Surrogate-model predictions

- GaAs, Be<sub>Ga</sub>-Te<sub>As</sub> complex: ML-estimated HSE06 binding energy E<sub>b</sub> for Be<sub>Ga</sub>′ + Te<sub>As</sub><sup>•</sup> -> (Be<sub>Ga</sub>-Te<sub>As</sub>)<sup>×</sup> (positive means attraction) 0.48 eV
- alpha-quartz SiO<sub>2</sub> (P3<sub>2</sub>21, No. 154), S<sub>O</sub>-Te<sub>O</sub> complex: surrogate HSE06 binding energy E<sub>b</sub> for S<sub>O</sub><sup>×</sup> + Te<sub>O</sub><sup>×</sup> -> (S<sub>O</sub>-Te<sub>O</sub>)<sup>×</sup> (positive means attraction) 0.39 eV